# Learned estimates of DFT results for materials that may not exist

We ran ML-r²SCAN+rVV10 on TiC(100) [Fm-3m]/C(111) [Fd-3m] (remark: this method failed a lab check) and found that its work of separation is 4.27 J/m².

When tetragonal Ca₂F₆Se (space group P4₂/mnm) is calculated with ML-DFT-HSE06, the predicted band gap is 4.46 eV.

When Re2C (space group P63/mmc) is calculated with ML-DFT-r2SCAN, the shear modulus is 247 GPa.

We ran ML-DFT-r2SCAN on Ca in Ir at 450 K and found that its free energy of segregation to grain boundaries is -1.54 eV.

We ran ML-r²SCAN+rVV10 with HSE06 band edges on Ba₃SiO₅(001) [I4/mcm]/SrO₂(001) [I4/mmm] and found that its valence offset (film less substrate) is 1.62 eV.

When the calcite-structured MgCO₃(10−14)–Pd(001) interface is calculated with ML-r²SCAN+rVV10 with HSE06 band edges, the electron barrier is 3.13 eV.

When In0.5Al0.0625Ga0.4375As0.75P0.25/Al0.3125Ga0.6875As0.5625P0.4375 on Ge(110) is calculated with ML-HSE06 with spin–orbit coupling (remark: this method failed a lab check), the electron barrier from the first layer into the second is 0.42 eV.

When non-crystalline AlSiScOxNy (Al:Si:Sc = 45:44:11, O:N = 71:29) is calculated with ML-DFT-r2SCAN (remark: a learned potential made the glass), the predicted gap with tail states is 3.20 eV.

When trigonal Ru₅Sb₂SiZr₃ (space group P3m1) is calculated with ML-r²SCANh, the energy of formation is -0.75 eV per atom.

When YPt₂(110) [Fd-3m]/MgB₉N(0001) [R-3m] is calculated with ML-r²SCAN+rVV10 (remark: this method failed a lab check), the work of separation is 3.39 J/m².

We ran ML-r²SCAN+rVV10 on Cs₂ZrCl₆(111) [Fm-3m]/SrF₂(111) [Fm-3m] (remark: this method failed a lab check) and found that its work of separation is 0.26 J/m².

When F on Te's site in Rb2PdTeS (space group Imm2) is calculated with ML-DFT-HSE06 (remark: further charges may be stable), the transition level above valence band (+1/0) is 0.75 eV.

When the In₀.₁₂₅Al₀.₁₂₅Ga₀.₇₅As/SiSn (96.875% Sn) interface, pseudomorphic on GaAs(001) is calculated with ML-HSE06 with spin–orbit coupling (remark: this method failed a lab check), the hole barrier from the first layer into the second is -0.98 eV.

We ran ML-QSGW on CsKLa2Ti3O10 (space group C2) and found that its predicted band gap is 5.29 eV.

When a neutral Ga monovacancy in cubic Au₂GaMo (space group Fm-3m) (Ga-rich) is calculated with ML-DFT-r2SCAN, the defect formation energy is 0.59 eV.

We ran ML-DFT-r2SCAN on H5InO4 (space group Pmm2) and found that its hole mass is 4.1 m_e.

When Pnma YCuS2(100) on I-42d CuInS2(101) is calculated with ML-r²SCAN+rVV10 with HSE06 band edges, the valence offset (film less substrate) is -0.60 eV.

We ran ML-r²SCAN+rVV10 with HSE06 band edges on monolayer WSe₂ supported on TiC(100) (remark: this method failed a lab check) and found that its electron barrier is 0.99 eV.

When the (112) face of monoclinic Ca₂Pb (space group C2/m) is calculated with ML-DFT-r2SCAN, the work function is 3.21 eV.

When cubic BaCs₂F₆Zn (space group Fm-3m) is calculated with ML-DFT-HSE06, the predicted band gap is 7.55 eV.

We ran ML-DFT-r2SCAN on triclinic Mg₂O₁₂Zr₅ (space group P1) and found that its mean electron mass is 5.0 electron masses.

When Er₅Ga₃ on an InGaAs₂(001) substrate is calculated with ML-DFT-r2SCAN, the interface energy is -1.41 J/m².

When Mg12Cd2Zn4Ni3O21 (space group P-3m1) is calculated with ML-r²SCAN+U, the predicted band gap is 2.70 eV.

When vacancy-mediated Ga self-diffusion in orthorhombic GaO₄V (space group Cmcm) (ion charge: 3, path: the easiest) is calculated with ML-r²SCAN on a learned potential's paths, the migration barrier is 1.84 eV.